ML estimates for real and hypothetical materials (not simulated directly):

Sb (0001) on Al-ended Ta₂AlC (0001) / ML-r2SCAN+rVV10 / equilibrium interface separation deq 2.4 angstrom
Zr (0001) on YOF (0001) / ML-r2SCAN+rVV10 / equilibrium interface separation deq 1.9 angstrom
Ni(001) on C(001) (diamond structure) / ML-r2SCAN+rVV10 / equilibrium interface separation deq 1.7 angstrom
TiAl(101) on RuO2(110) (rutile structure) / ML-r2SCAN+rVV10 / equilibrium interface separation deq 0.9 angstrom